Crystal & Space group & System & Theory & Remark & Result \\
\hline
monolayer PdSe2/Cu (100) & - & - & ML-r2SCAN+rVV10 & - & unrelaxed work of separation W_sep 2.01 J/m2 \\
V7Ni14W7AuS14 & P3m1, No. 156 & - & ML-DFT-r2SCAN & - & shear modulus of elasticity 70 GPa \\
amorphous SiO2/HfO2 with a mixed-oxide dipole layer (50% Pb, 50% Bi) & - & - & ML-DFT-r2SCAN & a learned potential made the glass; this method failed a lab check; the HfO2 is largely crystalline & threshold voltage shift -0.823 V \\
NaBa2UTe5 & Cmc21 & - & ML-DFT-HSE06 & - & predicted energy band gap 0.61 eV \\
a-NTe3 (2.565 g/cm3) & - & - & ML-r2SCAN+rVV10 & a learned potential made the glass & Young's modulus E 37.3 GPa \\
monolayer HfS2/ZrSiSe & - & - & ML-r2SCAN+rVV10 & - & unrelaxed work of separation W_sep 0.25 J/m2 \\
Cd0.375Mg0.625S0.1875Te0.8125/MgSeTe (68.75% Te) heterojunction, pseudomorphic on CdTe(001) & - & - & ML-HSE06 with spin–orbit coupling & this method failed a lab check & valence band discontinuity ΔE_v (positive if higher in the first layer) 0.27 eV \\
In0.625Al0.1875Ga0.1875P/SiSn (9.375% Sn) heterojunction, pseudomorphic on InP(001) & - & - & ML-HSE06 with spin–orbit coupling & this method failed a lab check & valence band discontinuity ΔE_v (positive if higher in the first layer) -0.52 eV \\
CaPb4S5 & Ia-3d, No. 230 & temperature: 300 & ML-r2SCAN+rVV10 & - & average lattice thermal conductivity κ_L at 300 K without isotope scattering (Boltzmann transport equation, r2SCAN) 1.54 W/mK \\
Al23O7 & P3m1, No. 156 & - & ML-DFT-r2SCAN & - & shear modulus of elasticity 62 GPa \\
In6Te7 & P21/m, No. 11 & - & ML-r2SCAN+rVV10 & without LO-TO splitting & top zone-centre optical mode 181 cm^-1 \\
monolayer WS2/ZrN (100) & - & - & ML-r2SCAN+rVV10 & - & unrelaxed work of separation W_sep 1.05 J/m2 \\
InVO4 & P2/c, No. 13 & N_O, in the growth that favours it most & ML-r2SCAN with HSE06 band edges & further charges may be stable & defect formation enthalpy with the Fermi energy at midgap 3.33 eV \\
body-centered tetragonal Pa (110)/β-BiF3 (010) & - & - & ML-r2SCAN+rVV10 with HSE06 band edges & this method failed a lab check & electron Schottky barrier 1.40 eV \\
EuRh2Al8 & Pbam, No. 55 & - & ML-DFT-r2SCAN & - & shear modulus of elasticity 72 GPa \\
PbSnO3/KTa0.75Nb0.25O3 heterojunction, pseudomorphic on PbZrO3(001) & - & - & an ML model of a dielectric-dependent hybrid with spin–orbit coupling & this method failed a lab check & conduction band discontinuity ΔE_c (positive if higher in the second layer) -0.14 eV \\
(10-11) Hf9Ge3B4N3 surface & P-31m, No. 162 & - & ML-RPBE & - & ΔE_OH* (RPBE) -1.76 eV \\
amorphous Sb72Sc28 oxide & - & - & an ML model of a learned potential & - & mass density ρ_m 4.31 g/cm³ \\
As8Se3 & R-3m, No. 166 & - & ML-r2SCAN+rVV10 & - & shear modulus of elasticity 26.4 GPa \\
Ni2GaPaO6 & R3, No. 146 & - & ML-r2SCAN+U & without LO-TO splitting & top zone-centre optical mode 702 cm^-1 \\
FeOF & P-6m2, No. 187 & O vacancy hopping, ion charge: 2, path: the easiest & ML-HSE06 on a learned potential's paths & - & migration barrier 1.14 eV \\
Al2SeSF2 & P4mm, No. 99 & at 300 K & ML-DFT-r2SCAN & - & κ_L (isotopically pure) 8.3 W/mK \\
monolayer h-BN/RuAl (110) & - & - & ML-r2SCAN+rVV10 with HSE06 band edges & this method failed a lab check & electron Schottky barrier 3.05 eV \\
Ca5Ta4O15 & P-3m1, No. 164 & Er_Ca, in the growth that favours it most & ML-r2SCAN with HSE06 band edges & further charges may be stable & defect formation enthalpy with the Fermi energy at midgap -1.47 eV \\